Surrogate-model predictions

{"compound": "α-quartz silica", "space_group": "P3₂21, #154", "system": "lithium atom occupying a silicon lattice site next to interstitial sodium", "method": "estimated HSE06", "binding energy of the complex (isolated defects minus complex) for (Li_Si–Naᵢ)× formed from Li_Si′ + Naᵢ• [eV]": 2.26}